Estimates for ideal, clean interfaces

Calculations on In (101) deposited on CaPtF6 (11-20) with ML-predicted r2SCAN+rVV10 (remark: this method failed a lab check: work of separation) yield a work of separation of 1.07 J/m².